Estimates, from a fitted model

For each compound: ML-estimated E_g [eV]; ML-estimated Debye temperature θ_D [K]
CeTl2In2S7 = 1.66, 197
CsBTe2O8 = 2.91, 313
VK(ClO₄)₂ = 3.24, 261
HfNi₂S₅Sr₂ = 0.81, 295
YbGeW₂BrO₇ = 1.89, 311
CsZn4Ga5Te12 = 1.72, 184
CaSi₁.₉₈Ni₀.₀₂O₅ = 6.15, 715
GaO₂ = 4.29, 580
Rb2HfP3Se9 = 1.98, 152
RbLi₅(PS₄)₂ = 3.64, 295
GaAs₀.₀₂P₀.₉₈ = 2.23, 442
Cd₀.₀₃Hg₇.₄₇As₄Cl₆ = 1.78, 140
InSn₂Se₄ = 0.93, 178
Ba₂In₀.₅Ga₀.₅TaS₆ = 1.77, 249
MoSe₁.₈₉Te₀.₁₁ = 1.44, 255
Tl₁.₇Rb₀.₃O₃ = 1.97, 249